Approximate values from a learned model for materials that may not exist:

YAlO3(100) covered by Zn(0001) / ML-r²SCAN+rVV10 with HSE06 band edges / Ec − EF at the interface: 3.0 eV